| compound | symmetry | system | method | ionization energy [eV] |
|---|---|---|---|---|
| Pb3O2(OH)2 | I-4 | (001) surface | ML-r²SCAN | 5.07 |
| Ag1 O2 Sr1(11-1) surface | C2/m | - | ML-r²SCAN | 4.08 |
| Al4Si3O12 | C2/m | (20-1) surface | ML-r²SCAN+rVV10 | 8.20 |
| As4 F4 H16 Sr4(013) surface | P21/m | - | ML-r²SCAN+rVV10 | 5.32 |
| Cs3 Nb1 Te4(201) surface | Pnma | - | ML-r²SCAN+rVV10 | 4.10 |
| Cd1 Hg2 S2 Te1(100) surface | Cmc21 | - | ML-r²SCAN | 5.60 |
| Hf1 Li8 Mg6 Mo4 O24(10-10) surface | R-3 | - | ML-r²SCAN | 6.20 |
| C13H10Cl2N2O(101) surface | C2/c | - | ML-r²SCAN+rVV10 | 5.72 |
| RbKSb2S4 | C2 | (30-1) surface | ML-r²SCAN+rVV10 | 4.64 |
| B2 Ba1 Ge1 O6(12-32) surface | R-3 | - | ML-r²SCAN | 6.38 |
| F7 Sc1 Sr2(102) surface | P21/c | - | ML-r²SCAN | 8.49 |
| Al1 Ga2 In1 O6(110) surface | Pna21 | - | ML-r²SCAN | 6.78 |